However they are worded, all statements below give machine-learned estimates of the named method's results, not calculations or measurements. Some random noise has been added.

Note that the ML-HSE06 pairwise binding energy for substitutional Se on the O site paired with interstitial W at nearest-neighbour distance in θ-Al2O3 (remark: all defects neutral) is 0.0 eV.
Evaluating the interfacial work of separation (both surfaces relaxed, impurity retained by the one that binds it more strongly) for the Al(001)/Al-ended aluminium diboride-type AlB2(0001) boundary decorated with Mg at an areal density of 3.2 nm^-2 (remark: this method has passed no lab check, and failed one on pairs that react) with ML-r2SCAN+rVV10 gives 1.8 J/m².
For substitutional In on the Si site where amorphous Ba0.8La0.2O1.1 meets Si(001) (remark: an idealized interface; a learned potential made the glass), the best-site segregation energy (interface minus semiconductor interior) at the ML-r2SCAN level of theory is -0.52 eV.
System: a layer of Bi(0001) on a substrate of ruthenium diboride-type RuB2(110) with 7.6e14 atoms/cm² of F sandwiched between them (remark: this method has passed no lab check, and failed one on pairs that react); functional: ML-r2SCAN+rVV10; work of separation after relaxation: 0.47 J/m².
ML-HSE06 puts the pairwise binding energy for Si substituting for Sc and interstitial Ag on neighbouring sites in Sc2O3 (remark: all defects neutral) at 0.72 eV.
According to ML-r2SCAN, the relaxed work of separation (impurity left on the energetically preferred surface) for the K(110)/MoC(10-11) (tungsten carbide structure) interface with H at a coverage of 1.33 ML (remark: not checked against measurements) equals 0.7 J/m².
Next is tetragonal SrTiO3 containing an interstitial Au atom and an extra B atom between lattice sites as nearest neighbours, where ML-HSE06 puts the neutral complex binding energy at 1.6 eV.
Within the ML-r2SCAN approximation, the segregation energy (negative when the best interface site is more stable than a site inside the semiconductor) for S at a site normally held by Si at the Nb/Si(110) interface (remark: an idealized interface) takes the value -2.74 eV.
For the W(110)/baddeleyite-type HfO2(001) interface with Al at 0.45 monolayer coverage (remark: this method failed a lab check: a work of adhesion's change between two substrates), the ML-r2SCAN+rVV10 impurity-modified work of separation is about 1.9 J/m2.
Modelling Pt(111) bonded to TiSi-ended Mn5Si3-type Ti5Si3(0001) with 4.2e14 N atoms per square centimetre in between (remark: not checked against measurements) with ML-r2SCAN, one finds that the interfacial work of separation (both surfaces relaxed, impurity retained by the one that binds it more strongly) is 3.8 J/m2.
Within the ML-r2SCAN approximation, the interfacial work of separation for the interface between Cu(111) and B-ended NbB2(0001) (aluminium diboride structure) containing an amount of N equivalent to 3/4 ML (remark: not checked against measurements) takes the value 0.11 J/m².
Entry for a vacancy with one P and two Ge on neighbouring lattice sites in silicon: ML-HSE06 cluster binding energy (isolated neutral vacancy and dopants minus the neutral cluster) = 2.79 eV.
With the ML-r2SCAN functional, the relaxed separation energy per unit area for the Ag(111)/K2NiF4-type Sr2TiO4(001) boundary decorated with Cl at 0.17 monolayer coverage (remark: not checked against measurements) works out to 0.3 J/m².
Here the neutral-state binding energy for Cd substituting for Ge with interstitial H as its nearest neighbour in Ge is given by ML-HSE06 as 1.4 eV.
ML-r2SCAN | Ca(111) on TiSi(210) (FeB structure) with Al impurities at 1.3e15 cm⁻² between them (remark: not checked against measurements) | relaxed separation work | 1.7 J/m²
